Estimates for ideal, clean interfaces

formula	theory	remark	work of separation [J/m²]
NaYS₂ (0001)/SrMg₂Sb₂ (0001) junction	surrogate r²SCAN+rVV10	-	0.47
Im-3m Cs(100) on P6/mmm NdGa2(10-12)	surrogate r²SCAN+rVV10	-	0.87
PdGa (100)/LaPd₃ (100) junction	surrogate r²SCAN+rVV10	-	2.87
LiPb (101̄1)/Co₂Si (100) junction	surrogate r²SCAN+rVV10	-	2.65
Pm-3m NiAl(110) on P63/mmc MoSe2(0001)	surrogate r²SCAN+rVV10	this method failed a lab check: work of separation	0.64
RhSi (100)/Au (100) junction	surrogate r²SCAN+rVV10	-	2.44
Au (110)/NiBr₂ (0001) junction	surrogate r²SCAN+rVV10	this method failed a lab check: work of separation	0.47
TiAl (101)/Cs (110) junction	surrogate r²SCAN+rVV10	-	0.74
LiC (011)/SrF₂ (111) junction	surrogate r²SCAN+rVV10	-	0.46
MgCu₂ (111)/HfSi₂ (021) junction	surrogate r²SCAN+rVV10	-	2.93
HfSi₂ (021)/Hf₅Si₃ (101̄0) junction	surrogate r²SCAN+rVV10	-	3.58
K (110)/K₂Se (110) junction	surrogate r²SCAN+rVV10	this method failed a lab check: work of separation	0.3
orthorhombic perovskite-structured NaTaO₃ (120)/Sb (0001) interface	surrogate r²SCAN+rVV10	this method failed a lab check: a work of adhesion's change between two substrates	0.28
I4/mmm TiAl3(001) on Fm-3m CeO2(111)	surrogate r²SCAN+rVV10	this method failed a lab check: work of separation	2.2
P-3m1 HfS2(0001) on Fm-3m BaF2(110)	surrogate r²SCAN+rVV10	-	0.25
LaPb₃ (110)/CoPt (001) junction	surrogate r²SCAN+rVV10	-	2.64
Rh₂P (100)/BaMoO₃ (100) junction	surrogate r²SCAN+rVV10	-	3.7
Ni(001) on V2C(110) (ζ-Fe2N structure)	surrogate r²SCAN+rVV10	this method has passed no lab check, and failed one on pairs that react	4.58
ZrIr₃ (110)/ZnF₂ (110) junction	surrogate r²SCAN+rVV10	this method failed a lab check: work of separation	1.69
YH₂ (111)/Cu₂CdSnTe₄ (101) junction	surrogate r²SCAN+rVV10	this method failed a lab check: work of separation	1.57
Ag (100)/Li₂PdO₂ (001) junction	surrogate r²SCAN+rVV10	this method failed a lab check: work of separation	0.62
CaZrO₃ (100)/Ga₂AsP (100) [zincblende (110)] junction	surrogate r²SCAN+rVV10	-	1.4
Pd₃Te₂ (010)/cubic C (100) junction	surrogate r²SCAN+rVV10	this method failed a lab check: work of separation	2.96
NbAu₂ (101̄0)/SrSb₂O₆ (112̄0) junction	surrogate r²SCAN+rVV10	this method failed a lab check: work of separation	3.71